Surrogate-model predictions

A complex of Y incorporated on the Hf sublattice and Co in an interstitial position in monoclinic hafnium oxide (space group P2_1/c) was studied in surrogate HSE06 hybrid DFT, where its pairing energy for Y_Hf^{-1} + Co_i^{+3} ⇌ (Y_Hf-Co_i)^{+2} (positive = bound) equals 0.94 eV.
A complex of Mn incorporated on the Ga sublattice and Ta incorporated on the Ga sublattice in alpha-gallium nitride was studied in ML-HSE06 hybrid DFT, where its pairing energy for Mn_Ga^{-1} + Ta_Ga^{+1} ⇌ (Mn_Ga-Ta_Ga)^{0} (positive = bound) equals 0.89 eV.